Machine-learning estimates, not calculations

Tl (0001)/SrSnO3 (001) (orthorhombic perovskite type) interface by ML-estimated r2SCAN+rVV10 (remark: this method failed a lab check: a work of adhesion's change between two substrates) -> separation work 0.89 J m⁻²
TiIr3 (110) deposited on InAs (110) by ML-estimated r2SCAN+rVV10 (remark: this method failed a lab check: work of separation) -> ideal work of separation (W_sep) 2.57 J m⁻²
I-42d ZnSnAs2(110) on I-42d CdSnAs2(110) by ML-estimated r2SCAN+rVV10 -> ideal work of separation (W_sep) 1.46 J m⁻²
Pb(001) on NbN(110) (rock salt structure) by ML-estimated r2SCAN+rVV10 (remark: this method has passed no lab check, and failed one on pairs that react) -> separation work 1.59 J m⁻²